# ML estimates for real and hypothetical materials

1. 4H-SiC(000-1) covered by NiAs2: ML-r2SCAN interfacial energy 1.69 J m-2
2. W on Ge(001): ML-r2SCAN interfacial energy 1.92 J m-2